{"formula": "Ga2Ni5", "sg": "P-3m1", "xc": "ML-DFT (r2SCAN)", "density [g/cm³]": 9.07}
{"formula": "BaAl2As2", "sg": "P21/c", "xc": "ML-r2SCAN and r2SCAN+rVV10", "electronic polarisability [Å³ per formula unit]": 23.8}
{"formula": "Ti6NbMg5", "sg": "Cmmm", "xc": "ML-DFT (r2SCAN)", "Poisson ratio": 0.300}
{"formula": "YPtBC", "sg": "P4/nmm", "xc": "ML-DFT (r2SCAN)", "daylight through a 10 nm film [%]": 31.4}
{"formula": "Mg3Se2S", "sg": "Cc", "xc": "ML-DFT (r2SCAN)", "hydrostatic bulk modulus [GPa]": 53}
{"formula": "Mg3NiCu2", "sg": "Cmmm", "xc": "ML-DFT (r2SCAN)", "Debye temperature [K]": 377}
{"formula": "CaPt2CuGe", "sg": "P4/nmm", "xc": "ML-DFT (r2SCAN)", "reflectance (650 nm) [%]": 57.7}
{"formula": "lithium bromide", "sg": "Fm-3m", "xc": "ML-r2SCAN shifted to the HSE06 gap + spin-orbit coupling", "refractive index at long wavelengths": 1.84}